Machine-learning estimates for possibly hypothetical materials:

La4Cr4P3N9 (Cmce, #64), Cr_P + P_Cr antisite pair, charge: 0 / ML-DFT (r2SCAN) / E_f (close antisite pair) 1.9 eV